Estimates from a network trained on simulations for known or invented materials:

Calculations on an orthorhombic HfO2V3(1 1 0) slab in #65 with ML-PBEsol yield a work function of 3.72 eV.

Calculations on a tetragonal ScHf2Al5(1 1 4) slab in #139 with ML-r2SCAN yield a work function of 4.20 eV.